These calculated values have been blurred a little, so none is exact

approximate HSE06 hybrid DFT predicts that the Si_N-P_Si complex in β-Si₃N₄ (remark: some electrons of P_Si–Si_N(-3) may be the host's own; P_Si–Si_N can rearrange into a lower defect) has a complex binding energy (> 0 is attractive) for P_Si²⁻ + Si_N⁻ → (P_Si-Si_N)³⁻ of 3.06 eV.

approximate HSE06 hybrid DFT predicts that the P_S-N_S complex in 2H-MoS₂ (remark: N_S–P_S(-2) has its parts in two layers) has a complex binding energy (> 0 is attractive) for N_S⁻ + P_S⁻ → (N_S-P_S)²⁻ of 0.29 eV.